orthorhombic CaB4O7 [Pmn21], Al substitutional on B, in the growth that favours it most; ML-r2SCAN with HSE06 band edges (remark: further charges may be stable); defect formation energy at the valence band maximum (q = +1) 0.09 eV
monoclinic La2SiN3 [C2/m]; ML-r2SCAN shifted to the HSE06 gap; estimated onset–gap separation (E_onset − E_gap) 0.369 eV
triclinic MgZnFe3Sn3As2Au [P1]; ML-r2SCAN; σ_abs/V for a small spherical nanoparticle in water at λ = 400–700 nm 11.8 μm²/μm³
orthorhombic NaCdBr3 [Pnma]; ML-r2SCAN+rVV10; width of the largest phonon bandgap 0 cm-1
orthorhombic CaZrF6 [Cmme]; ML-r2SCAN; hole effective mass along [001] 4.0 m0
α-Ga2O3(0001) covered by VRh3; ML-r2SCAN with HSE06 band edges (remark: this method failed a lab check); E_F − E_v at the interface 3.88 eV
Mg3NiGa3Ge2 [P-62m]; ML-r2SCAN; width of the hyperbolic region 0.000 eV
rhombohedral BeSiAsSb [R3m], at 300 K; ML-r2SCAN; median lifetime of the phonons responsible for heat conduction 128 ps
Li4CoSbO6 [C2]; ML-r2SCAN; ΔE to next CB 0.19 eV
monoclinic MnRuAs6 [C2/m]; ML-r2SCAN; σ_abs/V for a small spherical nanoparticle in water at λ = 700–1350 nm 2.30 μm²/μm³
monoclinic Ti2Ta3Rh [C2/m]; ML-r2SCAN; theoretical density 12.3 g/cm3
orthorhombic Sr8AuIn2 [Pmmn]; ML-r2SCAN; visible transmittance T_vis at a film thickness of 10 nm 38.4 %
triclinic SrTiBi5F13 [P-1]; ML-r2SCAN shifted to the HSE06 gap; long-wavelength refractive index 2.05
orthorhombic Co3Cu [Cmmm]; ML-r2SCAN; μ_0M 1.481 T
V9Hg2B16 [R-3m]; ML-r2SCAN; magnetization M 0.000 μB per atom
hexagonal ZrTiCS [P-6m2]; ML-r2SCAN; theoretical density 5.44 g/cm3